Approximate values from a learned model for possibly hypothetical materials (not first-principles results).

With ML-DFT (r2SCAN), we obtain for the (100) surface of In4GaN5 (space group I-4) a specific surface energy of 1.80 J/m2. Calculations on a (100) slab of IrAlSi (space group F4̄3m) with ML-DFT (r2SCAN) yield a specific surface energy of 1.76 J/m2.